Estimated by a model fitted to DFT

We ran surrogate HSE06 on Cd on Si's site next to Sc on Si's site in 4H-SiC (P63mc) (remark: shallow levels aren't counted) and found that its E_CBM - E(0/+) is 3.08 eV. We ran ML-predicted r2SCAN on Mn migration by the interstitial mechanism in HfO2 (Pca21) (polar orthorhombic, charge +2) and found that its migration barrier is 2.76 eV. We ran ML-predicted HSE06 on Be on Al's site next to P on O's site in α-Al2O3 (R-3c) (remark: shallow levels aren't counted) and found that its E_CBM - E(2+/4+) is 6.32 eV. When a nearest-neighbor Zr_B–Hᵢ pair in BN (F-43m, No. 216) is calculated with ML-predicted HSE06, the association energy ((Zr_B–Hᵢ)⁻ from Zr_B⁰ + Hᵢ⁻, isolated defects minus complex) is 1.54 eV. We ran ML-estimated HSE06 on a nearest-neighbor S_Ge–Nᵢ pair in diamond-cubic Ge (remark: shallow levels aren't counted) and found that its E_CBM - E(0/+) is 0.21 eV. When I on Se's site next to Zn on W's site in 2H-WSe2 (P63/mmc) is calculated with ML-predicted HSE06, the association energy ((I_Se–Zn_W)⁰ from I_Se⁺ + Zn_W⁻, isolated defects minus complex) is 0.87 eV. When a nearest-neighbor Cl_O–F_O pair in argutite (GeO₂) is calculated with estimated HSE06 (remark: shallow levels aren't counted), the E(0/2+) - E_VBM is 3.65 eV. We ran surrogate HSE06 on a nearest-neighbor As_Si–Ca_Si pair in β-Si₃N₄ (P6₃/m, No. 176) (remark: shallow levels aren't counted) and found that its E(3-/-) - E_VBM is 4.54 eV. We ran ML-HSE06 on a nearest-neighbor Mo_Si–Crᵢ pair in diamond cubic Si (Fd-3m, No. 227) and found that its association energy (n-type limit, EF = Ec, isolated defects minus complex) is 0.79 eV. We ran ML-HSE06 on a nearest-neighbor Be_Si–Cᵢ pair in low quartz (SiO₂) and found that its association energy ((Be_Si–Cᵢ)⁺ from Be_Si⁰ + Cᵢ⁺, isolated defects minus complex) is 5.51 eV. When a nearest-neighbor Be_La–Liᵢ pair in A-La₂O₃ is calculated with ML-estimated HSE06 (remark: shallow levels aren't counted), the E(+/2+) - E_VBM is 0.92 eV. When a nearest-neighbor La_Zr–Fᵢ pair in ZrHfO₄ (Pc, No. 7) (an ordered alloy) is calculated with estimated HSE06 (remark: shallow levels aren't counted), the E(0/+) - E_VBM is 0.59 eV. When O on N's site next to interstitial Cr in wurtzite GaN (P63mc) is calculated with estimated HSE06, the association energy ((O_N–Crᵢ)⁺ from O_N⁺ + Crᵢ⁰, isolated defects minus complex) is 0.35 eV. When vacancy-assisted diffusion of substitutional Mo on Ga sites in GaSb (F-43m, No. 216) (zinc-blende, singly positive) is calculated with ML-predicted r2SCAN, the migration barrier is 1.64 eV. When a nearest-neighbor In_Al–Vac_Al pair in w-AlN is calculated with surrogate HSE06 (remark: shallow levels aren't counted), the E(-/0) - E_VBM is 1.93 eV. When vacancy-assisted diffusion of substitutional Re on Si sites in CoSi₂ (Fm-3m, No. 225) (fluorite-type) is calculated with ML-predicted r2SCAN, the migration barrier is 2.2 eV.